Output of a DFT surrogate.

At the ML-r2SCAN, against HSE06's band edges level, P on I's site in KSr4As2I3 (Immm) shows an ionisation energy of the defect's deepest level with respect to the closer band edge of 0.82 eV.
At the ML-r2SCAN+rVV10, against HSE06's band edges level, a Sn dopant on a Sb site in CsSbO₂ (C2/c, No. 15) shows an ionisation energy of the defect's deepest level with respect to the closer band edge of 1.49 eV.